Estimates only: a machine-learned model predicted what each named method would give, and no value below is a calculation or measurement. Some random noise has been added.

ML-r2SCAN predicts the solute segregation energy (energy with the dopant at its preferred interface site less that with it in the semiconductor) for B on the Si sublattice at the boundary between Si(110) and a film of In (body-centred tetragonal) (remark: an idealized interface) to be -0.6 eV.
The ML-HSE06 pairing energy (isolated neutral defects minus neutral pair, positive if bound) for a pair of adjacent defects in wurtzite AlN comprising substitutional Te on the N site and one Te atom in place of a host N atom is -0.53 eV.
The interface segregation energy that ML-r2SCAN assigns to an extra S atom between lattice sites where Mg meets SiGe(110) (remark: an idealized interface) is -3.9 eV.
Entry for the first-neighbour pair formed by Hf substituting for Ge and one Ag atom in an interstitial position in SiGe, ordered as zinc blende (the real alloy is random): ML-HSE06 binding energy (drop in energy from two distant neutral defects to one neutral pair) = 2.1 eV.
Modelling an interface between PdCu3 and Si(111) containing P at a site normally held by Si (remark: an idealized interface) with ML-r2SCAN, one finds that the segregation energy is -1.0 eV.
